Estimated by a model fitted to DFT

Task: estimate the ML-estimated HSE06 result for interstitial Li next to interstitial O in HfO2 [Pca21].
Answer: binding energy associated with Li_i(+1) + O_i(0) → Li_i–O_i(+1) 0.17 eV

Q: What does ML-predicted HSE06 give for a single Mg atom replacing Si and a single Sb atom replacing Si side by side in 4H-SiC?
A: The binding energy when E_F lies at the conduction band's bottom is 0.84 eV.

Task: estimate the ML-estimated HSE06 result for the first-neighbour pair formed by the Si_N substitutional defect and Ta occupying one Ga site in wurtzite GaN [P63mc].
Answer: association energy for Si_N(+1) + Ta_Ga(+2) → Si_N–Ta_Ga(+3) -0.42 eV

Task: estimate the ML-predicted HSE06 result for As occupying one N site as a nearest neighbour of S substituting for N in wurtzite AlN.
Answer: binding energy, neutral complex from neutral partners 0.08 eV

Q: What does ML-predicted HSE06 give for As on Si's site next to interstitial Li in diamond cubic Si?
A: The binding energy with pair and constituents neutral is 0.04 eV.